# Output of a DFT surrogate for possibly hypothetical materials (not simulated directly)

amorphous As53Ti22Al14La11 oxynitride with 31% N was studied in ML-r²SCAN (remark: a learned potential made the glass), where its formation energy equals -2.00 eV atom⁻¹.
Within ML-r²SCAN, amorphous Si56Ta44 oxide (remark: a learned potential made the glass) is found to have a formation energy of -2.92 eV atom⁻¹.
Within ML-r2SCAN+D3, amorphous arsenic-antimony-tellurium-selenium (44 at.% As, 4 at.% Sb, 17 at.% Te and 35 at.% Se) (remark: a learned potential made the glass) is found to have a formation energy of 0.03 eV atom⁻¹.
a-Ta16Si14.2La5.3O40.6N23.9 was studied in ML-r²SCAN (remark: a learned potential made the glass), where its formation energy equals -2.29 eV atom⁻¹.